# Machine-learning estimates for known or invented materials (not simulated directly)

Compound	Symmetry	Case	Method	Remark	Result
C23H15NO	P-1	(011) surface, from the bulk band edges	ML-HSE06 hybrid DFT	-	ionization potential 5.55 eV
orthorhombic CaSiSr	Pnma	Nd-on-Ca substitution	ML-r2SCAN with HSE06 band edges	further charges may be stable; 4f levels left out	transition level above valence band (0/-1) 1.02 eV
tetragonal Al<sub>2</sub>MgP<sub>4</sub>Sn	I-42m	(102) slab	ML-r2SCAN meta-GGA	-	ionization potential 5.65 eV
MgCd4Te5	I-4m2	Ca on Mg's site, in the growth that favours it most	ML-r2SCAN+rVV10 with HSE06 band edges	further charges may be stable	formation energy with Fermi level in mid gap 0.61 eV
Al<sub>2</sub>O<sub>3</sub>-Y<sub>2</sub>O<sub>3</sub>-SiO<sub>2</sub> glass (31.9 mol% SiO<sub>2</sub> and 22.7 mol% Y<sub>2</sub>O<sub>3</sub>, balance Al<sub>2</sub>O<sub>3</sub>)	-	-	ML-r2SCAN with HSE06's shift	a learned potential made the glass; this method failed a lab check	predicted Tauc gap 6.06 eV
S<sub>77</sub>Ge<sub>13</sub>Sb<sub>10</sub> glass	-	-	ML-r2SCAN+D3	a learned potential made the glass	predicted gap without tail states 2.06 eV
ZnGaAlSe4	I-4	at 300 K	ML-r2SCAN meta-GGA	-	isotopically pure lattice thermal conductivity 9.2 W/(m K)
orthorhombic BaHfSSe<sub>2</sub>	Pnma	-	ML-r2SCAN meta-GGA	-	electronic permittivity by r2SCAN 8.1
BaMn(SO4)2	P321	-	ML-r2SCAN+U	-	hole mass 11.8 m_e
Cs2Tl2PdSi2Te9	P-1	-	ML-r2SCAN+rVV10	-	energy of formation -0.44 eV per atom
monoclinic GaSe<sub>2</sub>Zn	Pm	(111) slab	ML-r2SCAN+rVV10	-	ionization potential 5.65 eV
cubic Al<sub>2</sub>Ga<sub>6</sub>MoNi<sub>20</sub>	Fm-3m	(111) slab	ML-RPBE	-	adsorption energy of CO by RPBE -1.59 eV
cubic CoZn<sub>3</sub>	F-43m	Co_Zn–Zn_Co double antisite, charge: 0	ML-r2SCAN meta-GGA	-	energy to exchange two nearby atoms -0.02 eV
BaTaNbO6	R3	(12-32) surface	ML-r2SCAN meta-GGA	-	surface energy 0.83 J/m²
Ca<sub>4</sub>Bi<sub>2</sub>O(001) (I4/mmm)/AlAsO<sub>4</sub>(01-12) (P3<sub>1</sub>21), lattice match 3	-	-	ML-r2SCAN+rVV10 with HSE06 band edges	-	valence offset (film less substrate) 5.19 eV
CaWO4	I41/a	-	ML-HSE06 hybrid DFT	-	predicted band gap 5.76 eV